Estimated by a model fitted to DFT

## w-AlN, complex of hafnium substituting for aluminum and indium in place of one aluminum atom
estimated HSE06 results
binding energy with the Fermi level at the valence band's top: -0.02 eV

## α-Al2O3, Fe on Al's site next to Zn on Al's site
surrogate HSE06 results
binding energy (positive if they attract) (between neutral defects): 0.78 eV

## 3C-SiC, 1NN complex of substitutional Te on the Si site with substitutional Co on the Si site
surrogate HSE06 results
binding energy when E_F lies at the valence band's top: -0.59 eV

## diamond cubic Si, Co_i-Si_i pair
ML-predicted HSE06 results
binding energy with pair and constituents neutral: 1.56 eV

## monoclinic HfO2, single As atom replacing Hf in the first coordination shell of Al on the Hf sublattice
ML-HSE06 results
binding energy in the neutral charge state: 3.24 eV

## wurtzite GaN [P63mc], nearest-neighbor pair of an Y_Ga substitution and lithium in place of one gallium atom
estimated HSE06 results
stabilization energy of the pair in Li_Ga(-2) + Y_Ga(0) → Li_Ga–Y_Ga(-2): 0.16 eV

## Hf0.5Zr0.5O2 in hafnia's polar orthorhombic form, with Hf and Zr in alternate (001) planes, Cd on Hf's site next to Mg on Zr's site
ML-HSE06 results
binding energy for Cd_Hf(0) + Mg_Zr(+1) → Cd_Hf–Mg_Zr(+1): 1.04 eV

## monoclinic ZrO2, Be on Zr's site next to Ga on O's site
ML-estimated HSE06 results
Fermi-level-dependent binding energy at mid-gap: 3.93 eV

## α-quartz SiO2, nearest-neighbour configuration of one N atom in an interstitial position and interstitial Na
surrogate HSE06 results
binding energy associated with N_i(-1) + Na_i(-1) → N_i–Na_i(-2): 0.19 eV

## β-Ga2O3 [C2/m], As_O-Cl_O complex
surrogate HSE06 results
binding energy of the 0 complex: 0.51 eV

## zinc-blende GaP, N-on-P substitution and the Mo_Ga substitutional defect side by side
surrogate HSE06 results
fixed-charge binding energy for Mo_Ga(+2) + N_P(0) → Mo_Ga–N_P(+2): 0.06 eV

## 2H-MoS2 [P63/mmc], complex of Ti substituting for Mo and the Te-on-S substitution at nearest-neighbour separation
ML-HSE06 results
binding energy associated with Te_S(0) + Ti_Mo(-1) → Te_S–Ti_Mo(-1): 0.24 eV

## C [Fd-3m], Ti occupying one C site with B occupying one C site as its nearest neighbour
surrogate HSE06 results
equilibrium binding energy at mid-gap: -0.66 eV

## hexagonal La2O3 [P-3m1], C on the O site paired with the La vacancy
ML-HSE06 results
binding energy (positive if they attract) (between neutral defects): 7.46 eV

## rutile TiO2 [P42/mnm], substitutional arsenic on the titanium sublattice paired with a V_O vacancy
estimated HSE06 results
binding energy in the neutral charge state: 0.74 eV

## β-Si3N4, 1NN complex of Nb at a site normally held by Si with O at a site normally held by N
ML-predicted HSE06 results
binding energy associated with Nb_Si(0) + O_N(-1) → Nb_Si–O_N(-1): 1.48 eV

## InGaZnO4 [P2/m], nearest-neighbor pair of a Li atom occupying a Ga site and Ca on the In site, an ordered alloy
estimated HSE06 results
binding energy (positive if they attract) (Ca_In(-1) + Li_Ga(-2) → Ca_In–Li_Ga(-3)): -0.72 eV

## tetragonal SrTiO3, N_O-Sc_Sr complex
estimated HSE06 results
binding energy (positive if they attract) (N_O(+5) + Sc_Sr(+1) → N_O–Sc_Sr(+6)): 0.48 eV